Rough figures, taken from calculations and perturbed at random

[approximate HSE06 hybrid DFT] zincblende boron nitride, C–Be defect pair (C_N–Be_B): pairing energy (positive = bound) for p-type limit, E_F = E_v = 1.59 eV
[approximate HSE06 hybrid DFT] monoclinic zirconium dioxide, Hf–Ga defect pair (Hf_Zr–Ga_Zr): pairing energy (positive = bound) for neutral defects = 0.05 eV
[approximate HSE06 hybrid DFT] α-quartz silicon dioxide (#154), S–Mg defect pair (S_O–Mg_Si) (remark: the host may rearrange around Mg_Si(0)): pairing energy (positive = bound) for neutral defects = 3.83 eV
[approximate HSE06 hybrid DFT] zincite (zinc(II) oxide), Si–Cu defect pair (Si_Zn–Cu_Zn): pairing energy (positive = bound) for neutral defects = 0.78 eV
[approximate HSE06 hybrid DFT] wurtzite aluminum nitride (#186), vacancy–Ge defect pair (Vac_N–Ge_Al) (remark: a lower state of Ge_Al–v_N(-3) may be missing): pairing energy (positive = bound) for Ge_Al¹⁻ + Vac_N²⁻ -> (Ge_Al-Vac_N)³⁻ = 3.23 eV
[approximate HSE06 hybrid DFT] C (Fd-3m), N on C's site next to Sn on C's site: pairing energy (positive = bound) for N_C¹⁻ + Sn_C⁰ -> (N_C-Sn_C)¹⁻ = 2.01 eV
[approximate HSE06 hybrid DFT] wurtzite GaN (P63mc), Cd on Ga's site next to interstitial Be: pairing energy (positive = bound) for neutral defects = 4.29 eV
[approximate HSE06 hybrid DFT] beta-silicon nitride, Mg–Ge defect pair (Mg_Si–Ge_Si) (remark: the host may rearrange around Ge_Si–Mg_Si(+1)): pairing energy (positive = bound) for Ge_Si⁰ + Mg_Si⁰ + h⁺ -> (Ge_Si-Mg_Si)¹⁺ = 0.08 eV
[approximate HSE06 hybrid DFT] β-Ga2O3 (C2/m), In on Ga's site next to Mg on Ga's site: pairing energy (positive = bound) for neutral defects = 0.29 eV
[approximate HSE06 hybrid DFT] diamond cubic silicon (#227), S–Ga defect pair (S_Si–Ga_Si): pairing energy (positive = bound) for n-type limit, E_F = E_c = 0.89 eV
[approximate HSE06 hybrid DFT] corundum (aluminum oxide), Ti–Si defect pair (Ti_Al–Si_Al): pairing energy (positive = bound) for neutral defects = 2.05 eV
[approximate HSE06 hybrid DFT] baddeleyite-type hafnia, Ti–C defect pair (Ti_Hf–C_O) (remark: C_O–Ti_Hf(+6) may not be converged; the host may rearrange around C_O(+6); C_O(+6) may not be converged): pairing energy (positive = bound) for Fermi level at the host's own trapped hole's level = 0.42 eV
[approximate HSE06 hybrid DFT] HfSiO4 (hafnium orthosilicate) (#141), H–Al defect pair (H_i–Al_Si): pairing energy (positive = bound) for p-type limit, E_F = E_v = 0.41 eV
[approximate HSE06 hybrid DFT] HfZrO4 (HZO) (#7), Sc–Mg defect pair (Sc_Hf–Mg_Hf), alloy in an ordered configuration (remark: the host may rearrange around Mg_Hf–Sc_Hf(+1); the host may rearrange around Mg_Hf(+1); a lower state of Mg_Hf(+1) may be missing): pairing energy (positive = bound) for Mg_Hf¹⁺ + Sc_Hf⁰ -> (Mg_Hf-Sc_Hf)¹⁺ = 1.26 eV
[approximate HSE06 hybrid DFT] B1 magnesia, Na–Ga defect pair (Na_Mg–Ga_Mg): pairing energy (positive = bound) for Ga_Mg¹⁺ + Na_Mg¹⁻ -> (Ga_Mg-Na_Mg)⁰ = 0.36 eV
[approximate HSE06 hybrid DFT] alpha-germanium, Sb–Al defect pair (Sb_Ge–Al_Ge): pairing energy (positive = bound) for Al_Ge¹⁻ + Sb_Ge¹⁺ -> (Al_Ge-Sb_Ge)⁰ = 0.67 eV
[approximate HSE06 hybrid DFT] 3C-silicon carbide, P–Al defect pair (P_Si–Al_Si): pairing energy (positive = bound) for Al_Si¹⁻ + P_Si¹⁺ -> (Al_Si-P_Si)⁰ = 0.34 eV